Every entry in this file is a machine-learned estimate of what the listed functional would return, not a calculated or measured result. Some random noise has been added.

For reference, the ML-estimated HSE06 total binding energy (energy released on assembling the neutral cluster from isolated neutral defects) for a dopant-vacancy complex of composition Se2Sb2V in Si (Fd-3m) is 8.85 eV.
Turning to the vacancy-centred Te4V cluster in Si with the O_i defect attached, the ML-estimated HSE06 capture energy (drop in energy on adding one neutral interstitial to the neutral cluster) amounts to 0.91 eV.
Applied to vanadium on a host lattice site adjacent to a single Ag interstitial in germanium (remark: all defects neutral), ML-estimated HSE06 gives the binding energy as 0.8 eV.
ML-estimated HSE06 predicts the pair binding energy (energy of the isolated neutral defects minus that of the neutral pair) for substitutional Br paired with one Y atom in place of a host Ge atom at nearest-neighbour distance in germanium to be about 3.2 eV.
Entry for a pair of adjacent defects in Si comprising an interstitial vanadium atom and B on a host lattice site (remark: all defects neutral): ML-estimated HSE06 pairwise binding energy = 1.8 eV.
The ML-estimated HSE06 functional places the pair binding energy for SiGe (F-43m) with the Mn-on-Ge substitution sitting right next to S substituting for Si (remark: all defects neutral) at 2.4 eV.
The ML-estimated HSE06 attachment energy (one extra neutral interstitial joining a neutral cluster, positive if bound) for the complex formed when an extra Mo atom between lattice sites joins the dopant-decorated vacancy Se2V in silicon is 1.9 eV.
In the ML-estimated HSE06 description of germanium containing interstitial Li and Mg substituting for Ge as nearest neighbours (remark: all defects neutral), the pair binding energy is about 1.3 eV.
